Estimates, from a fitted model

For each compound: ML-estimated band gap [electron volts]; ML-estimated high-frequency relative permittivity; ML-estimated thermal conductivity κ [W/mK]; ML-estimated atomic volume Ω [Å³]; ML-estimated highest phonon frequency [cm-1]
Si0.94Pt0.06Ge is 0.86 16.1 13.8 20.9 426
Sb0.5P0.5S is 2.02 7.9 1.50 25.0 553
Cs0.2Rb3.8B9Se9 is 2.71 4.34 2.06 25.2 1245
La1.13Ti0.87O2.28N0.66 [Imma] is 2.47 6.6 2.36 12.89 798
Na2Si29 is 0.79 12.9 12.4 19.87 527
Mg2Ge0.08Si0.92 is 0.81 13.6 4.94 21.4 285
RuZnNd2O6 is 0.92 5.7 2.43 12.16 663
Li0.29K0.71MnO2 is 2.03 4.12 2.97 12.38 689
BaS0.7Te0.3 is 3.35 4.77 2.95 35.4 193
W2FeNaO6 is 0.89 6.0 3.17 11.34 769
CuLa3C2O2 is 0.87 7.7 3.14 17.74 940
Nb0.3Sb1.7Se3 is 0.93 16.8 0.80 26.5 251
Sr0.9Y2Cd0.1O4 is 5.22 3.86 2.27 14.39 635
K2.76Rb0.24Mo2Br9 is 2.44 3.43 0.79 31.0 252
Rb4CuSb2Cl12 is 1.31 3.58 0.477 29.6 312
BiN is 0.41 15.2 9.3 17.87 331
LuRbSiSe4 [P21] is 2.71 5.1 0.93 28.4 418
Li1.97K0.03BeF4 is 10.99 1.71 2.85 10.98 923
Ti0.95Ge0.05O2 is 3.25 6.0 5.4 10.84 832
GaSF [P41212] is 3.62 3.94 3.11 17.52 522
Sr1.97Ca0.03NiWO6 is 3.18 4.29 2.93 12.23 858
La2Si2SnSO8 is 3.78 3.63 2.15 14.68 983
EuMg0.04Hg0.96GeSe4 is 1.99 7.4 0.74 27.3 282
SrFe0.7Co0.3O2 is 1.68 4.63 2.44 13.88 631
AlY4SbS9 is 2.14 6.6 0.92 21.8 444
Zn2Mn3O8 is 1.68 5.6 4.42 10.29 668
Os0.9Ru0.1Sb2 is 0.26 18.6 6.9 21.0 252
Sr2Lu2Te2O11 [P21/m] is 3.95 3.38 2.74 13.91 742
ZnGd2O4 is 4.64 4.02 3.53 14.48 642
PbCeS3 is 1.25 9.1 0.80 24.9 302
Co0.8928Ba0.0372S is 0.42 13.3 3.38 15.34 372
Cl4Hg3Te3 is 2.48 6.2 0.455 29.6 277